Crystal, Symmetry, Case, Method, Remark, Result
Zr3WC4, R-3m, (01-18)-oriented surface, "ML-BEEF-vdW, on RPBE's structures", -, adsorption energy of H by BEEF-vdW -0.34 eV
Ba2GeO4, P21/c, -, ML-r2SCAN meta-GGA, without LO-TO splitting, highest zone-center phonon frequency 765 cm⁻¹
Ni2GaSn, Pmn21, "(Sn_Ni + Ni_Sn) defect complex, charge: 0", ML-r2SCAN meta-GGA, -, energy to exchange two nearby atoms 2.30 eV
cubic NdPt2 (110)/trigonal AlAsO4 (01-12) Schottky contact, -, -, ML-r2SCAN+rVV10 with HSE06 band edges, this method failed a lab check; 4f levels left out, electron barrier 1.20 eV
Ba3Te2S, P-3m1, at 300 K, ML-r2SCAN+rVV10, -, isotopically pure lattice thermal conductivity 3.6 W/(m K)
Na4BrCl3, Pm-3m, -, ML-r2SCAN meta-GGA, -, static dielectric constant 6.21
cubic Cu3TaTe4 (100)/cubic ZrOS (110) junction, -, -, ML-r2SCAN+rVV10 with HSE06 band edges, -, valence offset (film less substrate) 1.86 eV
Sr3Al2Ga3Ag3Mo3S, P4mm, -, ML-r2SCAN+rVV10, -, shear modulus 36.0 GPa